# Neural-network predictions (not first-principles results)

CsNaHoTaO5 (P4/nmm); ML-DFT-r2SCAN; low-frequency dielectric constant: 11.9